Estimates, from a fitted model

# ML-estimated formation enthalpy [eV per atom]
Ta2Si -0.54
WTeO5 [Pbcm] -1.7
Al2MgBaS5 -1.7
PrNaK2Cl6 [Fm-3m] -2.4
Mo3Sb6.4Te0.6 -0.13
Mn2O6 -1.0
Cu8GeO6 -0.8
FeBrO -1.3